Properties predicted by machine learning for known or invented materials (not first-principles results).

With ML-r2SCAN, we obtain for La2Ga4ZnAl3 (#115) an Im(ε) at 633 nm of 29.1.

Calculations on As4TeSe5 (#8) with ML-r2SCAN+rVV10 and HSE06 yield an absolute infrared intensity of the most intense band of 2333 km/mol.

Calculations on RbSr8O4Br9 (#85) with ML-r2SCAN + SOC yield a conduction-band spin-splitting coefficient α of 0.0000 eV Å.

With ML-r2SCAN+rVV10, we obtain for InGaI6 (R-3) an atomisation energy per atom including spin-orbit effects of 2.07 eV per atom.

With ML-r2SCAN, we obtain for CuCd2AlSe4 (#8) (at 300 K) a lattice contribution to the thermal diffusivity of 1.17 mm²/s.

With ML-r2SCAN shifted to the HSE06 gap, we obtain for LiBaB9O15 (#161) a double refraction at long wavelengths of 0.0178.

Calculations on Zr19Cu6Tc2Sn3 (#147) with ML-r2SCAN yield an intensity reflection coefficient at 450 nm of 51.2 %.

With ML-r2SCAN+rVV10, we obtain for a film of BaZnOS(010) [Cmcm] on AgAlSe2(101) [I-42d] a minimum distance across the interface d_min of 2.32 Å.